- Pb(001) on ThO2(110) (fluorite structure): ML-r2SCAN+rVV10 (remark: this method failed a lab check) interfacial work of separation 0.56 J m⁻²
- Pt(001)/rutile-structured SiO2(110): ML-r2SCAN+rVV10 (remark: this method failed a lab check) interfacial work of separation 1.06 J m⁻²
- Cu(111)/KBr(001): ML-r2SCAN+rVV10 (remark: this method failed a lab check) interfacial work of separation 0.42 J m⁻²
- Pb(111)/TiN(110): ML-r2SCAN+rVV10 (remark: this method failed a lab check) interfacial work of separation 1.65 J m⁻²
- CuZn(110)/Nb-terminated NbB2(0001): ML-r2SCAN+rVV10 (remark: this method failed a lab check) interfacial work of separation 4.14 J m⁻²
- V(110)/CaSnO3(001): ML-r2SCAN+rVV10 (remark: this method failed a lab check) interfacial work of separation 4.20 J m⁻²
- CuZn(110)/ZnAl2O4(001): ML-r2SCAN+rVV10 (remark: this method failed a lab check) interfacial work of separation 0.73 J m⁻²
- Ru(0001) on Ti-ended Ti3AlC2(0001) (312 MAX structure): ML-r2SCAN+rVV10 (remark: this method failed a lab check) interfacial work of separation 5.64 J m⁻²
- Pt3Sn(111) on TiAl-ended Ti3AlN(001) (antiperovskite structure): ML-r2SCAN+rVV10 (remark: this method failed a lab check) interfacial work of separation 4.04 J m⁻²
- Ir(111) on HfSiO4(100) (zircon structure): ML-r2SCAN+rVV10 (remark: this method failed a lab check) interfacial work of separation 1.02 J m⁻²
- Al3Sc(111)/SrO-terminated SrTiO3(001): ML-r2SCAN+rVV10 (remark: this method failed a lab check) interfacial work of separation 0.95 J m⁻²
- Au(001)/ZrN(110): ML-r2SCAN+rVV10 (remark: this method failed a lab check) interfacial work of separation 2.75 J m⁻²
- In(101)/PbF2(110): ML-r2SCAN+rVV10 (remark: this method failed a lab check) interfacial work of separation 0.37 J m⁻²
- Bi(0001)/ThO2(110): ML-r2SCAN+rVV10 (remark: this method failed a lab check) interfacial work of separation 0.39 J m⁻²
- Li(110)/LiYF4(112): ML-r2SCAN+rVV10 (remark: this method failed a lab check) interfacial work of separation 0.56 J m⁻²
- Cu(111)/corundum-structured Ga2O3(0001): ML-r2SCAN+rVV10 (remark: this method failed a lab check) interfacial work of separation 1.25 J m⁻²
- Au(111)/Sn-terminated Ti2SnC(0001): ML-r2SCAN+rVV10 (remark: this method failed a lab check) interfacial work of separation 1.92 J m⁻²
- TiN(001)/Ni2Si(100): ML-r2SCAN+rVV10 (remark: this method failed a lab check) interfacial work of separation 2.27 J m⁻²
- V(110)/Sb2O3(100): ML-r2SCAN+rVV10 (remark: this method failed a lab check) interfacial work of separation 1.42 J m⁻²
- Li(110)/GaPO4(01−12): ML-r2SCAN+rVV10 (remark: this method failed a lab check) interfacial work of separation 2.05 J m⁻²
- V(110)/CoSi(110): ML-r2SCAN+rVV10 (remark: this method failed a lab check) interfacial work of separation 4.51 J m⁻²
- RuAl(110)/CoSi2(110): ML-r2SCAN+rVV10 (remark: this method failed a lab check) interfacial work of separation 4.21 J m⁻²
- Sb(0001)/CaMoO4(112): ML-r2SCAN+rVV10 (remark: this method failed a lab check) interfacial work of separation 0.30 J m⁻²
- Re(0001)/Mo2N(100): ML-r2SCAN+rVV10 (remark: this method failed a lab check) interfacial work of separation 4.29 J m⁻²